Estimates, from a fitted model

compound | ML-estimated Hill shear modulus [gigapascals]
Ti2SeN, 95
BeSb, 53
DyAg3Cl6, 7.0
KEu2AuCl10, 7.7
Cd3Sb1.99S0.01, 12.9
Mn2.43Fe0.47Ca0.108Sr0.012Al1.98Si3O12 (Ia-3d, cubic), 97
TiGa2, 70
SiRhPd, 73